Estimates, from a fitted model

For each compound: ML-estimated a lattice parameter [Å]; ML-estimated volume per atom [Å³]; ML-estimated Debye temperature θ_D [K]; ML-estimated enthalpy of formation ΔH_f [eV/atom]
Ce2CS2O2 (space group P-3m1, No. 164): 5.16 18.86 290 -2.53
Hg7SnP4Cl6 (space group P213): 11.1 24.5 150 -0.53
Cs2LiBiCl6 (space group Fm-3m, No. 225): 10.2 30.2 170 -1.77
CeCl4O12 (space group P42/n): 9.6 14.96 240 -0.59
La(SH)3 (space group P6_3/m, No. 176): 9.2 17.14 270 -1.06
PdDyGe (space group P-62m, No. 189): 6.9 19.05 280 -1.02
ZrTi2 (space group Fd-3m, No. 227): 6.4 19.57 290 -0.03
Rb0.8K0.2GeI3 (space group Pm-3m, No. 221): 8.0 41.8 130 -0.90